crystal	functional	unrelaxed work of separation W_sep [J m⁻²]
ML MoSSe (S side down) on an Y (0001) electrode	ML-r2SCAN+rVV10	2.5
ML arsenene on a Ca2N electrode	ML-r2SCAN+rVV10	1.7
ML WSi2N4 on a TaSe2 electrode	ML-r2SCAN+rVV10	0.3
monolayer SnSe on PtTe	ML-r2SCAN+rVV10	0.4
ML SnO on a Re (10-10) electrode	ML-r2SCAN+rVV10	1.9
ML h-BN on a Co (0001) electrode	ML-r2SCAN+rVV10	0.9
ML PbI2 on a ZrTe2 electrode	ML-r2SCAN+rVV10	0.2
monolayer MoSe2 on Pb(110)	ML-r2SCAN+rVV10	0.4
monolayer MoS2 on 1T-TaS2	ML-r2SCAN+rVV10	0.3
monolayer SnSe on Td-MoTe2	ML-r2SCAN+rVV10	0.4
ML MoSi2N4 on a NbC (100) electrode	ML-r2SCAN+rVV10	0.5
monolayer PbI2 on Ru(10-11)	ML-r2SCAN+rVV10	1.1
monolayer antimonene on Pb(100)	ML-r2SCAN+rVV10	0.4
ML h-BN on a ZrC (100) electrode	ML-r2SCAN+rVV10	0.4
ML BiOCl on a NiAl (110) electrode	ML-r2SCAN+rVV10	0.3
monolayer MoS2 on Fe(110)	ML-r2SCAN+rVV10	1.6